formula; symmetry; method; predicted fundamental gap including spin–orbit effects [eV]
Mg6CdHgTe8; Ccc2; ML-GW (G0W0@r²SCAN); 2.70
Na2Sc4SnSe2S6; C2/m; ML-hybrid DFT (HSE06); 1.71
RbGeLaCl6; P-31c; ML-r²SCAN+rVV10; 3.90
La2Pt4Ga3Ge; P-4m2; ML-DFT (r2SCAN); 0.00
HfTi2Se; Pnma; ML-DFT (r2SCAN); 0.00
Sc5Ge4; Pnma; ML-DFT (r2SCAN); 0.00
ordered Mg2P0.5Sb0.5; C2/c; ML-DFT (r2SCAN); 0.02
PbAsO2F; P2_12_12_1; ML-DFT (r2SCAN); 3.62
Sr3Pd6Sn2; Im-3m; ML-DFT (r2SCAN); 0.00
ZrInZn11; C2/m; ML-DFT (r2SCAN); 0.00
InAl2F9; P321; ML-hybrid DFT (HSE06); 7.94
Ta6Ga14FeNi; P3m1; ML-DFT (r2SCAN); 0.00
CaSrH3Br; P3m1; ML-hybrid DFT (HSE06); 2.93
Ba7Al12Mo2As6O46; R-3m; ML-hybrid DFT (HSE06); 3.99
Li2AgAsS4; I-4; ML-hybrid DFT (HSE06); 2.58
Ca3La3Si6Ir4; Cmcm; ML-DFT (r2SCAN); 0.00